crystal & space group & functional & result \\
\hline
Li5Zn3F12 & P-62m & ML-r2SCAN+U & C$_{11}$ 110 GPa \\
CoIn$_{3}$Y$_{2}$ & R-3m, no. 166 & ML-r2SCAN meta-GGA & ε$_{2}$^inter(2 eV) 18 \\
Ag$_{2}$Co$_{6}$CuNi$_{3}$S$_{24}$ & P4/mmm, no. 123 & ML-r2SCAN meta-GGA & longitudinal acoustic velocity 5.6 km/s \\
Sr2In2Sn & C2/m & ML-r2SCAN meta-GGA & lowest principal unscreened plasma frequency 1.3 eV \\